Estimates for ideal, clean interfaces

ML-predicted r²SCAN+rVV10 run on Ca2Ga2O5(010) grown on Si2N2O(110) finished: interface separation energy = 2.29 J m⁻²
ML-predicted r²SCAN+rVV10 run on Pnma PtGe(011) on P21/c MoO2(100) finished: interface separation energy = 1.08 J m⁻²